{"formula": "BaHf0.5Sn0.5O3/KNbO3 on SrTiO3(001)", "xc": "an ML model of a dielectric-dependent hybrid+SOC", "remark": "this method failed a lab check", "barrier height for electrons going from BaHf0.5Sn0.5O3 to KNbO3 [eV]": -3.55}
{"formula": "interface of BaxPb1−xZrO3 (x = 0.5) with BaxSr1−xTiO3 (x = 0.5) on a (001) SrTiO3 substrate", "xc": "an ML model of a dielectric-dependent hybrid+SOC", "remark": "this method failed a lab check", "barrier height for electrons going from Ba0.5Pb0.5ZrO3 to Ba0.5Sr0.5TiO3 [eV]": -1.04}
{"formula": "interface of β-Al0.25In0.25Ga1.5O3 with β-AlxIn1−xGaO3 (x = 0.5) on a (001) β-Al1.5In0.5O3 substrate", "xc": "an ML model of a dielectric-dependent hybrid+SOC", "remark": "this method failed a lab check", "barrier height for electrons going from β-Al0.25In0.25Ga1.5O3 to β-Al0.5In0.5GaO3 [eV]": -0.04}
{"formula": "interface of β-AlxIn1−xGaO3 (x = 0.5) with β-(InxGa1−x)2O3 (x = 0.125) on a (001) β-Al0.5In0.5GaO3 substrate", "xc": "an ML model of a dielectric-dependent hybrid+SOC", "remark": "this method failed a lab check", "barrier height for electrons going from β-Al0.5In0.5GaO3 to β-In0.25Ga1.75O3 [eV]": -0.18}
{"formula": "interface of KxNa1−xNbO3 (x = 0.5) with Sr0.5Pb0.5Hf0.5Ti0.5O3 on a (001) KTaO3 substrate", "xc": "an ML model of a dielectric-dependent hybrid+SOC", "remark": "this method failed a lab check", "barrier height for electrons going from K0.5Na0.5NbO3 to Sr0.5Pb0.5Hf0.5Ti0.5O3 [eV]": 1.32}
{"formula": "interface of SrHfxGe1−xO3 (x = 0.25) with NaNbO3 on a (001) GdScO3 substrate", "xc": "an ML model of a dielectric-dependent hybrid+SOC", "remark": "this method failed a lab check", "barrier height for electrons going from SrHf0.25Ge0.75O3 to NaNbO3 [eV]": -1.16}
{"formula": "interface of SrxCa1−xHfO3 (x = 0.5) with AgNbO3 on a (001) Ba0.5Sr0.5TiO3 substrate", "xc": "an ML model of a dielectric-dependent hybrid+SOC", "remark": "this method failed a lab check", "barrier height for electrons going from Sr0.5Ca0.5HfO3 to AgNbO3 [eV]": -3.02}
{"formula": "interface of La0.5Y0.5Al0.5Sc0.5O3 with LaScO3 on a (001) KNbO3 substrate", "xc": "an ML model of a dielectric-dependent hybrid+SOC", "remark": "this method failed a lab check", "barrier height for electrons going from La0.5Y0.5Al0.5Sc0.5O3 to LaScO3 [eV]": -0.20}
{"formula": "interface of β-AlInxGa1−xO3 (x = 0.25) with β-(InxGa1−x)2O3 (x = 0.125) on a (−201) β-Al1.25In0.5Ga0.25O3 substrate", "xc": "an ML model of a dielectric-dependent hybrid+SOC", "remark": "this method failed a lab check", "barrier height for electrons going from β-AlIn0.25Ga0.75O3 to β-In0.25Ga1.75O3 [eV]": -0.63}
{"formula": "interface of BaZrxSn1−xO3 (x = 0.5) with Ba0.5Sr0.5Hf0.75Ti0.25O3 on a (001) LaInO3 substrate", "xc": "an ML model of a dielectric-dependent hybrid+SOC", "remark": "this method failed a lab check", "barrier height for electrons going from BaZr0.5Sn0.5O3 to Ba0.5Sr0.5Hf0.75Ti0.25O3 [eV]": -1.76}
{"formula": "interface of β-(InxGa1−x)2O3 (x = 0.125) with β-AlInxGa1−xO3 (x = 0.5) on a (001) β-In2O3 substrate", "xc": "an ML model of a dielectric-dependent hybrid+SOC", "remark": "this method failed a lab check", "barrier height for electrons going from β-In0.25Ga1.75O3 to β-AlIn0.5Ga0.5O3 [eV]": 0.34}
{"formula": "interface of β-(AlxIn1−x)2O3 (x = 0.75) with β-ScInO3 on a (010) β-Al0.25In0.5Ga1.25O3 substrate", "xc": "an ML model of a dielectric-dependent hybrid+SOC", "remark": "this method failed a lab check", "barrier height for electrons going from β-Al1.5In0.5O3 to β-ScInO3 [eV]": -0.45}
{"formula": "interface of SrHfO3 with BaHfxTi1−xO3 (x = 0.75) on a (001) Ba0.5Pb0.5Zr0.5Ge0.5O3 substrate", "xc": "an ML model of a dielectric-dependent hybrid+SOC", "remark": "this method failed a lab check", "barrier height for electrons going from SrHfO3 to BaHf0.75Ti0.25O3 [eV]": -1.69}
{"formula": "interface of PbSnO3 with LaGaxSc1−xO3 (x = 0.75) on a (001) SrTiO3 substrate", "xc": "an ML model of a dielectric-dependent hybrid+SOC", "remark": "this method failed a lab check", "barrier height for electrons going from PbSnO3 to LaGa0.75Sc0.25O3 [eV]": 2.68}
{"formula": "interface of SrHfO3 with CaSnO3 on a (001) Ba0.5Sr0.5HfO3 substrate", "xc": "an ML model of a dielectric-dependent hybrid+SOC", "remark": "this method failed a lab check", "barrier height for electrons going from SrHfO3 to CaSnO3 [eV]": -2.30}
{"formula": "interface of BaxCa1−xHfO3 (x = 0.5) with BaxPb1−xHfO3 (x = 0.5) on a (001) LaAl0.5Y0.5O3 substrate", "xc": "an ML model of a dielectric-dependent hybrid+SOC", "remark": "this method failed a lab check", "barrier height for electrons going from Ba0.5Ca0.5HfO3 to Ba0.5Pb0.5HfO3 [eV]": -1.10}
{"formula": "interface of PbHfO3 with KTaO3 on a (001) SrTiO3 substrate", "xc": "an ML model of a dielectric-dependent hybrid+SOC", "remark": "this method failed a lab check", "barrier height for electrons going from PbHfO3 to KTaO3 [eV]": -0.28}
{"formula": "interface of β-Al1.25In0.25Ga0.5O3 with β-(InxGa1−x)2O3 (x = 0.125) on a (−201) β-Al1.5Ga0.5O3 substrate", "xc": "an ML model of a dielectric-dependent hybrid+SOC", "remark": "this method failed a lab check", "barrier height for electrons going from β-Al1.25In0.25Ga0.5O3 to β-In0.25Ga1.75O3 [eV]": -0.85}
{"formula": "interface of β-Al0.75In0.5Ga0.75O3 with β-AlInxGa1−xO3 (x = 0.25) on a (−201) β-Ga2O3 substrate", "xc": "an ML model of a dielectric-dependent hybrid+SOC", "remark": "this method failed a lab check", "barrier height for electrons going from β-Al0.75In0.5Ga0.75O3 to β-AlIn0.25Ga0.75O3 [eV]": 0.43}
{"formula": "PbTiO3/NaNbO3 on SrZrO3(001)", "xc": "an ML model of a dielectric-dependent hybrid+SOC", "remark": "this method failed a lab check", "barrier height for electrons going from PbTiO3 to NaNbO3 [eV]": -0.18}
{"formula": "interface of KNbO3 with LaAlO3 on a (001) BiAlO3 substrate", "xc": "an ML model of a dielectric-dependent hybrid+SOC", "remark": "this method failed a lab check", "barrier height for electrons going from KNbO3 to LaAlO3 [eV]": 2.68}
{"formula": "β-AlIn0.5Ga0.5O3/β-Al1.25In0.5Ga0.25O3 on β-Al0.5In0.25Ga1.25O3(001)", "xc": "an ML model of a dielectric-dependent hybrid+SOC", "remark": "this method failed a lab check", "barrier height for electrons going from β-AlIn0.5Ga0.5O3 to β-Al1.25In0.5Ga0.25O3 [eV]": 0.31}
{"formula": "interface of PbZrxTi1−xO3 (x = 0.25) with SrxCa1−xHfO3 (x = 0.5) on a (001) K0.5Ag0.5TaO3 substrate", "xc": "an ML model of a dielectric-dependent hybrid+SOC", "remark": "this method failed a lab check", "barrier height for electrons going from PbZr0.25Ti0.75O3 to Sr0.5Ca0.5HfO3 [eV]": 2.63}
{"formula": "PbHf0.75Ti0.25O3/Ba0.5Sr0.5Zr0.5Ge0.5O3 on SrHfO3(001)", "xc": "an ML model of a dielectric-dependent hybrid+SOC", "remark": "this method failed a lab check", "barrier height for electrons going from PbHf0.75Ti0.25O3 to Ba0.5Sr0.5Zr0.5Ge0.5O3 [eV]": 1.76}
{"formula": "NaNbO3/Ba0.5Pb0.5TiO3 on BiSc0.75Lu0.25O3(001)", "xc": "an ML model of a dielectric-dependent hybrid+SOC", "remark": "this method failed a lab check", "barrier height for electrons going from NaNbO3 to Ba0.5Pb0.5TiO3 [eV]": 0.07}
{"formula": "interface of LaScO3 with Sr0.5Ca0.5Sn0.25Ti0.75O3 on a (001) SrZr0.75Ge0.25O3 substrate", "xc": "an ML model of a dielectric-dependent hybrid+SOC", "remark": "this method failed a lab check", "barrier height for electrons going from LaScO3 to Sr0.5Ca0.5Sn0.25Ti0.75O3 [eV]": -2.42}
{"formula": "interface of NaxAg1−xSbO3 (x = 0.5) with SrSnxTi1−xO3 (x = 0.75) on a (001) SrTiO3 substrate", "xc": "an ML model of a dielectric-dependent hybrid+SOC", "remark": "this method failed a lab check", "barrier height for electrons going from Na0.5Ag0.5SbO3 to SrSn0.75Ti0.25O3 [eV]": 2.96}
{"formula": "interface of β-Al0.25In0.5Ga1.25O3 with β-(InxGa1−x)2O3 (x = 0.125) on a (−201) β-Ga2O3 substrate", "xc": "an ML model of a dielectric-dependent hybrid+SOC", "remark": "this method failed a lab check", "barrier height for electrons going from β-Al0.25In0.5Ga1.25O3 to β-In0.25Ga1.75O3 [eV]": 0.00}
{"formula": "interface of AgTaxSb1−xO3 (x = 0.75) with KNbO3 on a (001) PrScO3 substrate", "xc": "an ML model of a dielectric-dependent hybrid+SOC", "remark": "this method failed a lab check", "barrier height for electrons going from AgTa0.75Sb0.25O3 to KNbO3 [eV]": -0.76}
{"formula": "interface of β-(AlxGa1−x)2O3 (x = 0.375) with β-AlInxGa1−xO3 (x = 0.5) on a (−201) β-Al0.75Ga1.25O3 substrate", "xc": "an ML model of a dielectric-dependent hybrid+SOC", "remark": "this method failed a lab check", "barrier height for electrons going from β-Al0.75Ga1.25O3 to β-AlIn0.5Ga0.5O3 [eV]": -0.40}
{"formula": "interface of BaTiO3 with LaScO3 on a (001) PrPbO3 substrate", "xc": "an ML model of a dielectric-dependent hybrid+SOC", "remark": "this method failed a lab check", "barrier height for electrons going from BaTiO3 to LaScO3 [eV]": 2.79}
{"formula": "interface of SrZrO3 with KTaO3 on a (001) LaScO3 substrate", "xc": "an ML model of a dielectric-dependent hybrid+SOC", "remark": "this method failed a lab check", "barrier height for electrons going from SrZrO3 to KTaO3 [eV]": -1.85}